# Estimates from a network trained on simulations for possibly hypothetical materials (not simulated directly)

ML-r2SCAN+rVV10 predicts that Mg3O2S (Pmmn, no. 59) has a cell volume per atom of 12.4 Å3/atom.
ML-r2SCAN meta-GGA gives Ba2Mg6ZnAl (R-3m, no. 166) a cell volume per atom of 29.0 Å3/atom.
ML-rev-vdW-DF2 predicts that MgGa4Sb4S (P2, no. 3) has a cell volume per atom of 27.5 Å3/atom.
ML-r2SCAN+rVV10 gives Tl2KNbTe4 (P-6c2, no. 188) a cell volume per atom of 35.4 Å3/atom.